{"compound": "ZnS0.625Te0.375/Zn0.1875Mg0.8125S on GaAs(110)", "method": "ML-HSE06 with spin–orbit coupling", "remark": "this method failed a lab check", "conduction band offset ΔEc (positive if lower in the first layer) [eV]": 0.33}
{"compound": "Cd₀.₄₃₇₅Zn₀.₅₆₂₅Se/AlSb₀.₇₅P₀.₂₅, strained to MgS (001)", "method": "ML-HSE06 with spin–orbit coupling", "remark": "this method failed a lab check", "conduction band offset ΔEc (positive if lower in the first layer) [eV]": 0.34}
{"compound": "GaSb/MgTe₀.₅₆₂₅S₀.₄₃₇₅, strained to ZnTe (001)", "method": "ML-HSE06 with spin–orbit coupling", "remark": "this method failed a lab check", "conduction band offset ΔEc (positive if lower in the first layer) [eV]": 0.55}
{"compound": "Ge/Hg0.625Zn0.375S0.75Te0.25 on InP(110)", "method": "ML-HSE06 with spin–orbit coupling", "remark": "this method failed a lab check", "conduction band offset ΔEc (positive if lower in the first layer) [eV]": -0.22}